# Predictions of a model fitted to DFT for materials that may not exist (not first-principles results)

Q: What does ML-r²SCAN give for Gd4GeO8 (space group No. 62) (at 300 K)?
A: The lattice thermal conductivity κ_pure of isotopically pure material is 2.69 W/m·K.